Surrogate-model predictions

We ran surrogate r2SCAN+rVV10 on the tetragonal PtS(001)/tetragonal ZnP2(001) interface and found that its interface separation energy is 1.06 J/m2.

When 4H-structured SiC(10−10) with a Pt(001) overlayer is calculated with surrogate r2SCAN+rVV10 (remark: this method failed its lab check), the work of interfacial separation per unit area is 3.99 J/m2.

When the cubic Mo3Ge(110)/orthorhombic TiSi(001) interface is calculated with surrogate r2SCAN+rVV10, the interface separation energy is 4.05 J/m2.

We ran surrogate r2SCAN+rVV10 on the hexagonal Tc(0001)/hexagonal WC(10-10) interface and found that its interface separation energy is 5.55 J/m2.

We ran surrogate r2SCAN+rVV10 on P63/mmc Ti3Al(0001) on P42/mnm SnO2(101) (remark: this method failed a lab check: work of separation) and found that its interface separation energy is 5.37 J/m2.

We ran surrogate r2SCAN+rVV10 on the cubic Nb(110)/orthorhombic TiB(001) interface and found that its interface separation energy is 4.65 J/m2.

When the rhombohedral InSe(0001)/tetragonal Ba2SnO4(001) interface is calculated with surrogate r2SCAN+rVV10, the interface separation energy is 0.29 J/m2.

When R-3m Sb2Te2Se(0001) on Fm-3m MnS(100) is calculated with surrogate r2SCAN+rVV10, the interface separation energy is 0.39 J/m2.

We ran surrogate r2SCAN+rVV10 on Fm-3m LiCl(100) on P-4m2 HgCdTe2(112) [zincblende (110)] and found that its interface separation energy is 0.2 J/m2.

When the cubic SmRh(110)/cubic Fe3Al(110) interface is calculated with surrogate r2SCAN+rVV10, the interface separation energy is 3.12 J/m2.

When the tetragonal Hf3Ge2(100)/cubic Th(100) interface is calculated with surrogate r2SCAN+rVV10, the interface separation energy is 2.98 J/m2.

We ran surrogate r2SCAN+rVV10 on C2/m CoGe(100) on C2/c LiTa3O8(110) (remark: this method failed a lab check: work of separation) and found that its interface separation energy is 0.68 J/m2.